Output of a DFT surrogate for known or invented materials (not first-principles results).

- SrAgZnAs2 (P3m1): ML-r²SCAN formation enthalpy -0.61 eV/atom
- Nb3C2 (P63/mmc): ML-r²SCAN bulk modulus B 254 GPa
- Ti2Ni4P3 (R3m): ML-HSE06 predicted bandgap 0.00 eV
- V3In6NiGe2 (I4/mmm): ML-r²SCAN formation enthalpy -0.06 eV/atom
- P-421m BaS3(001) on Pm-3m BaSnO3(110): ML-r2SCAN+rVV10 with HSE06 band edges VBO (film − the substrate) 1.90 eV
- Mg (P6/mmm), dilute Al dopant: ML-r²SCAN heat of solution ΔH_sol from the pure element -0.06 eV
- junction between Si0.625Ge0.25Sn0.125 and Si0.0625Ge0.84375Sn0.09375, (110) orientation, at the in-plane lattice constant of Ge: ML-HSE06 + SOC (remark: this method failed a lab check) CBO (second layer − the first layer) 0.09 eV
- amorphous Si79B21 oxynitride with 37% N: ML-r2SCAN+rVV10 (remark: a learned potential made the glass) formation energy -2.09 eV/atom
- Tc2Ta (P63/mmc), (0001) facet: ML-r²SCAN surface formation energy 2.93 J/m^2
- Sm2Y2Ge3 (I-43d): ML-r2SCAN+rVV10 bulk modulus B 71 GPa
- rhenium(10-10)/ML tin selenide contact: ML-r2SCAN+rVV10 with HSE06 band edges (remark: this method failed a lab check) Φ_Bn 0.55 eV
- Ba2Ta2O7 (Imma): ML-r2SCAN, quasi-harmonic to first order r²SCAN orientation-averaged coefficient of linear thermal expansion at room temperature 8.4 ppm/°C
- junction between Si0.625Ge0.375 and Al0.5Ga0.5As0.8125P0.1875, (001) orientation, at the in-plane lattice constant of GaAs: ML-HSE06 + SOC (remark: this method failed a lab check) VBO (first layer − the second layer) 0.48 eV
- InZrS2 (P-6m2): ML-r²SCAN formation enthalpy -1.30 eV/atom
- Fm-3m nickel disilicide (111)/Cc dicopper tin trisulfide (010): ML-r2SCAN+rVV10 with HSE06 band edges (remark: this method failed a lab check) Φ_Bn -0.04 eV
- β-Al0.75Ga1.25O3/β-In0.25Ga1.75O3 on β-Al1.25In0.5Ga0.25O3(010): an ML model of a dielectric-dependent hybrid + SOC (remark: this method failed a lab check) VBO (first layer − the second layer) 0.06 eV
- Na2Ca7Ga3Pt (I4/mmm), sodium–calcium anti-site defect pair, charge: 0: ML-r²SCAN energy required to interchange two atoms on nearby lattice sites 0.11 eV
- La6AgIn2 (P-62m): ML-r²SCAN formation enthalpy -0.36 eV/atom
- junction between barium titanate and lanthanum scandate, (001) orientation, at the in-plane lattice constant of Sr0.5Ba0.5Hf0.75Ti0.25O3: an ML model of a dielectric-dependent hybrid + SOC (remark: this method failed a lab check) CBO (second layer − the first layer) 2.74 eV
- Cs3CeY2Te6 (C2/m): ML-r2SCAN+rVV10 hole effective mass m_p* 28.9 m_e
- SrAg4F12 (Im-3m), (110) facet: ML-r²SCAN surface formation energy 0.41 J/m^2
- Rb4CeU3S8 (R-3m): ML-HSE06 predicted bandgap 0.42 eV
- amorphous 68.4ZrO2-26.3HfO2-5.3La2O3 (mol%): ML-r2SCAN with HSE06's shift (remark: a learned potential made the glass; this method failed a lab check) predicted Tauc optical gap 5.17 eV
- P4/nmm SnO(001) on P42/mnm SnO2(110): ML-r2SCAN+rVV10 with HSE06 band edges VBO (film − the substrate) 3.06 eV